{"formula": "HfSn2S4", "sg": "Pnma", "xc": "ML-HSE06", "predicted band gap [eV]": 1.38}
{"formula": "elemental silver", "case": "dilute solid solution of indium", "xc": "ML-r²SCAN", "solution enthalpy referenced to the pure solute element [eV]": -0.28}
{"formula": "CdSb2Se4", "sg": "C2/m", "xc": "ML-HSE06", "predicted band gap [eV]": 1.12}
{"formula": "BiYRa2O6", "sg": "R-3", "xc": "ML-r²SCAN", "hole effective mass [m_0]": 2.64}
{"formula": "largely disordered Zr3Ni on amorphous HfO2", "xc": "ML-r²SCAN", "remark": "a learned potential made the glass; this method failed a lab check", "WF_eff [eV]": 3.56}
{"formula": "Ag2Sb2S5", "sg": "I4mm", "xc": "ML-r²SCAN", "predicted band gap [eV]": 0.00}
{"formula": "PdAgY2As2", "sg": "Pm", "xc": "ML-r²SCAN", "formation energy from the elements [eV/atom]": -1.11}
{"formula": "Al2MgN2 (0001)", "sg": "R-3m", "xc": "ML-r²SCAN", "specific surface energy [J/m²]": 1.81}
{"formula": "CaAg2SnF8", "sg": "P2/m", "xc": "ML-r²SCAN", "predicted band gap [eV]": 1.80}
{"formula": "In0.375Al0.4375Ga0.1875As/GaAs heterostructure, pseudomorphic on GaAs(001)", "xc": "ML-HSE06 + spin-orbit coupling", "remark": "this method failed a lab check", "CBM of GaAs relative to In0.375Al0.4375Ga0.1875As [eV]": -0.08}
{"formula": "ScAl2GaAg4Te8", "sg": "P-1", "case": "(001) surface", "xc": "an ML model of the study of adsorption in HSE06 (starting from r2SCAN's structures)", "energy of adsorption of CO from the Heyd–Scuseria–Ernzerhof (HSE06) functional [eV]": -0.31}
{"formula": "Ar (100)/LaOBr (001) heterojunction", "xc": "ML-r2SCAN+rVV10 with HSE06 band edges", "VBM of Ar relative to LaOBr [eV]": -3.37}